crystal & space group & case & functional & remark & result \\
\hline
β-(AlxGa1−x)2O3 (x = 0.625)/β-(InxGa1−x)2O3 (x = 0.125), strained to β-In0.25Ga1.75O3 (010) & - & - & an ML model of a dielectric-dependent hybrid+SOC & this method failed a lab check & barrier height for electrons going from the first layer to the second layer -1.4 eV \\
YOI & P4/nmm & 300 K & ML-r²SCAN+rVV10 & - & isotopically pure lattice thermal conductivity 6 W m-1 K-1 \\
amorphous Se80Sb14Ge6 & - & - & ML-r²SCAN+D3 & a learned potential made the glass & estimated band gap (tail states excluded) 1.3 eV \\
amorphous SiO2-La2O3-MgO (molar ratio 82.8:7.5:9.7) & - & - & ML-hybrid DFT (HSE06) & a learned potential made the glass & estimated band gap including tail states 5.7 eV \\